Surrogate-model predictions

When a silicon–vacancy defect pair (Si_O–v_Hf) in o-hafnia [No. 29] is calculated with ML-hybrid DFT (HSE06), the binding energy of the complex (Si_O²⁻ + v_Hf⁴⁻ -> (Si_O-v_Hf)⁶⁻, positive = bound) is -0.22 eV. When a chlorine–nitrogen defect pair (Cl_S–Nᵢ) in 2H-molybdenum disulphide [No. 194] is calculated with ML-hybrid DFT (HSE06) (remark: shallow levels aren't counted), the charge-state transition level (0/-) referenced to the VBM is 1.37 eV.